Learned estimates of DFT results for materials that may not exist (not first-principles results)

Within ML-RPBE, a (1 0 0)-oriented KTlGe2Te3 surface (P2_13) is found to have an Ead of O using RPBE of 0.97 eV.
Within ML-r2SCAN+rVV10, quasi-harmonic to first order, Ba3Ga2As4 (C2/c) is found to have a mean linear thermal expansion coefficient at 300 K from r2SCAN of 13.2 10⁻⁶/K.
Fm-3m MgO(100)/P-3m1 La2O3(0001) was studied in ML-r2SCAN+rVV10 with HSE06 band edges, where its barrier height for holes going from MgO to La2O3 equals 0.05 eV.
La7Y2GaCu15Ir7 (R3m) was studied in ML-r2SCAN meta-GGA, where its predicted energy band gap equals 0.00 eV.